A fitted model's guesses for known or invented materials:

Within ML-r²SCAN with hybrid band edges, amorphous Al0.9Ba0.1O1.05N0.26 on GaN (remark: a learned potential made the glass; this method failed a lab check) is found to have a CBO (insulator relative to the semiconductor) of 2.15 eV.

4H-SiC with an a-Lu0.7Sn0.3O1.65 overlayer was studied in ML-r²SCAN with hybrid band edges (remark: a learned potential made the glass; this method failed a lab check), where its CBO (insulator relative to the semiconductor) equals -0.72 eV.

Within ML-r²SCAN with hybrid band edges, 4H-SiC with an a-B0.8Zr0.2O1.16N0.29 overlayer (remark: a learned potential made the glass; this method failed a lab check) is found to have a CBO (insulator relative to the semiconductor) of 2.00 eV.

amorphous Hf2La2O7 on monolayer MoSe2 was studied in ML-r²SCAN with hybrid band edges (remark: a learned potential made the glass; this method failed a lab check), where its CBO (insulator relative to the semiconductor) equals 3.00 eV.

Within ML-r²SCAN with hybrid band edges, In2AsP with an a-Hf0.9Si0.1O2 overlayer (remark: a learned potential made the glass; this method failed a lab check) is found to have a CBO (insulator relative to the semiconductor) of 3.19 eV.

Within ML-r²SCAN with hybrid band edges, 4H-SiC with an a-TmO1.09N0.27 overlayer (remark: a learned potential made the glass; this method failed a lab check; 4f levels left out) is found to have a CBO (insulator relative to the semiconductor) of -0.17 eV.

Within ML-r²SCAN with hybrid band edges, Ge with an a-Ca0.7Nb0.3O1.45 overlayer (remark: a learned potential made the glass; this method failed a lab check) is found to have a CBO (insulator relative to the semiconductor) of 2.24 eV.

Within ML-r²SCAN with hybrid band edges, amorphous Ba0.6Sc0.4O1.2 on 4H-SiC (remark: a learned potential made the glass; this method failed a lab check) is found to have a CBO (insulator relative to the semiconductor) of 0.08 eV.

InAlAs2 with an a-La0.9Lu0.1O0.91N0.39 overlayer was studied in ML-r²SCAN with hybrid band edges (remark: a learned potential made the glass; this method failed a lab check), where its CBO (insulator relative to the semiconductor) equals 0.91 eV.

amorphous Hf0.6Y0.4O1.54N0.17 on Si was studied in ML-r²SCAN with hybrid band edges (remark: a learned potential made the glass; this method failed a lab check), where its CBO (insulator relative to the semiconductor) equals 1.49 eV.

amorphous AlGaO3 on Si was studied in ML-r²SCAN with hybrid band edges (remark: a learned potential made the glass; this method failed a lab check), where its CBO (insulator relative to the semiconductor) equals 0.25 eV.

InGaAs2 with an a-Pr0.8Hf0.2O1.6 overlayer was studied in ML-r²SCAN with hybrid band edges (remark: a learned potential made the glass; this method failed a lab check; 4f levels left out), where its CBO (insulator relative to the semiconductor) equals 2.69 eV.

1L WSe2 with an a-Hf0.9Ti0.1O2 overlayer was studied in ML-r²SCAN with hybrid band edges (remark: a learned potential made the glass; this method failed a lab check), where its CBO (insulator relative to the semiconductor) equals 1.15 eV.

SiGe3 with an a-Nd0.8Ti0.2O1.6 overlayer was studied in ML-r²SCAN with hybrid band edges (remark: a learned potential made the glass; this method failed a lab check; 4f levels left out), where its CBO (insulator relative to the semiconductor) equals 2.32 eV.

GaN with an a-Nb0.6Hf0.4O2.3 overlayer was studied in ML-r²SCAN with hybrid band edges (remark: a learned potential made the glass; this method failed a lab check), where its CBO (insulator relative to the semiconductor) equals 0.98 eV.

Within ML-r²SCAN with hybrid band edges, 1L WSe2 with an a-SiTiO4 overlayer (remark: a learned potential made the glass; this method failed a lab check) is found to have a CBO (insulator relative to the semiconductor) of 0.30 eV.

Within ML-r²SCAN with hybrid band edges, 4H-SiC with an a-Al0.6P0.4O1.16N0.5 overlayer (remark: a learned potential made the glass; this method failed a lab check) is found to have a CBO (insulator relative to the semiconductor) of 1.93 eV.

4H-SiC with an a-NbS1.82N0.45 overlayer was studied in ML-r²SCAN with hybrid band edges (remark: a learned potential made the glass; this method failed a lab check), where its CBO (insulator relative to the semiconductor) equals 0.11 eV.

Within ML-r²SCAN with hybrid band edges, GaN with an a-Ga0.9In0.1O1.5 overlayer (remark: a learned potential made the glass; this method failed a lab check) is found to have a CBO (insulator relative to the semiconductor) of -0.19 eV.

Within ML-r²SCAN with hybrid band edges, In2AsP with an a-Al0.9Mg0.1O1.05N0.26 overlayer (remark: a learned potential made the glass; this method failed a lab check) is found to have a CBO (insulator relative to the semiconductor) of 2.83 eV.

Within ML-r²SCAN with hybrid band edges, amorphous Zr0.6Ti0.4O1.71N0.19 on GaN (remark: a learned potential made the glass; this method failed a lab check) is found to have a CBO (insulator relative to the semiconductor) of 0.69 eV.

Within ML-r²SCAN with hybrid band edges, In2AsP with an a-MgSrO2 overlayer (remark: a learned potential made the glass; this method failed a lab check) is found to have a CBO (insulator relative to the semiconductor) of 2.38 eV.

Within ML-r²SCAN with hybrid band edges, 4H-SiC with an a-La0.6Ca0.4Se1.3 overlayer (remark: a learned potential made the glass; this method failed a lab check) is found to have a CBO (insulator relative to the semiconductor) of -0.08 eV.

Ge with an a-Hf0.7Si0.3O2 overlayer was studied in ML-r²SCAN with hybrid band edges (remark: a learned potential made the glass; this method failed a lab check), where its CBO (insulator relative to the semiconductor) equals 3.13 eV.